Estimates from a network trained on simulations for materials that may not exist (not calculations).

Calculations on triclinic GaRhF6 in P-1, triclinic with ML-r2SCAN+U and HSE06 yield a total (electronic + ionic) dielectric constant of 5.37.
With ML-r2SCAN and r2SCAN+rVV10, we obtain for triclinic Mg2HgCaSe4 in P-1, triclinic a total (electronic + ionic) dielectric constant of 12.0.
Calculations on stillwellite-type barium borophosphate with ML-DFT (r2SCAN) yield a total (electronic + ionic) dielectric constant of 8.0.
Calculations on monoclinic VSe5 in C2, monoclinic with ML-r2SCAN and r2SCAN+rVV10 yield a total (electronic + ionic) dielectric constant of 11.2.